Estimates, from a fitted model

# ML-estimated P-wave velocity [km/s]; ML-estimated volume per atom [Å³]
BeCdSi2P4 | 6.9, 18.71
Mg2Si0.264Ge0.176Sn0.55Bi0.01 | 5.6, 23.8
KTl2I3 | 2.1, 40.5
LaNiSb2 | 4.1, 24.1
Cr2AlLa | 4.4, 19.29
SC2 | 3.7, 17.11
Sc3Si7 | 7.7, 16.17
Rb2MgTiO4 | 4.9, 17.35
Pt3N | 4.3, 13.58
TiMo | 5.6, 16.05
Co2.086Fe0.894O4 | 7.1, 9.95
Zr0.1Ti0.9FeCo0.25Sb | 5.6, 16.40
NaK4IO2 | 3.7, 27.1
Cr2AlN | 7.4, 11.20
As7Co3Ni9Tm2 | 5.1, 13.59
SrSb6SO13 | 3.4, 16.30
PrMn2Si2W4C2 | 5.6, 14.09
Re0.15W0.85 | 5.2, 15.59
Ti3AlON (#194) | 8, 11.99
ZnGeSb2 | 4.1, 28.1
Li2BeC4O8 | 5.8, 10.56
YbLa2Ga4 | 3.9, 24.5
CaNi0.5336Co1.29As2N0.0464 (#139) | 4.7, 16.60
LaB66 | 13, 7.77